These calculated values have been blurred a little, so none is exact

| Crystal | Symmetry | Case | Functional | Remark | Result |
|---|---|---|---|---|---|
| β-Ga2O3 | C2/m | Al at a site normally held by Ga paired with Ca substituting for Ga at nearest-neighbour distance | approximate HSE06 | - | binding energy in the neutral charge state 0.16 eV |
| SiC | - | interstitially diffusing Ru in the 0 charge state, 4H | approximate r2SCAN | - | energy barrier for diffusion (excluding formation) (within the (0 0 1) plane) 1.07 eV |
| β-Si3N4 | - | H_i defect adjacent to Al occupying one Si site | approximate HSE06 | - | pair binding energy for a Fermi level at mid-gap 0.95 eV |
| monoclinic HfO2 | P21/c | La atom occupying a Hf site next to W in place of one Hf atom | approximate HSE06 | - | reaction energy gain for La_Hf(-1) + W_Hf(+1) → La_Hf–W_Hf(0) 0.43 eV |
| α-quartz SiO2 | P3221 | nearest-neighbour pair of the Mg-on-Si substitution and substitutional F on the O site | approximate HSE06 | the host may rearrange around F_O(0); the host may rearrange around Mg_Si(0) | binding energy in the neutral charge state 6.45 eV |
| Si | - | interstitial Cu atom [0], diamond-cubic, unpaired electrons: 1 | approximate r2SCAN | At the lowest form or the saddle a carrier is only weakly bound, and spreads over much of the supercell | migration barrier (in all three dimensions) 0.1 eV |
| rutile SnO2 | - | In on the Sn site paired with a N_O substitution | approximate HSE06 | In_Sn–N_O(+4) may not be converged | position of the +4/+3 level above the VBM 0.95 eV |
| alpha-Al2O3 | R-3c | substitutional C on the O site and an empty O lattice site side by side | approximate HSE06 | the host may rearrange around C_O–v_O(-2) | transition level above valence band (-1/-2) 4.86 eV |
| 2H-MoS2 | - | nearest-neighbor pair of fluorine replacing a sulfur atom and fluorine on the sulfur site | approximate HSE06 | - | E_B (neutral) -0.03 eV |
| SiGe | F-43m | F migration by the interstitial mechanism, ordered zinc-blende, charge -1 | approximate r2SCAN | - | migration energy (in all three dimensions) 1.2 eV |
| bixbyite In2O3 | - | substitutional Hf on the In sublattice next to a vacant In site | approximate HSE06 | the host may rearrange around Hf_In–v_In(+1) | fixed-charge binding energy for Hf_In(+1) + v_In(0) → Hf_In–v_In(+1) 0.39 eV |
| monoclinic ZrO2 | - | H interstitial as a nearest neighbour of one Nb atom in place of a host Zr atom | approximate HSE06 | - | binding energy of the pair in charge state 0 0.94 eV |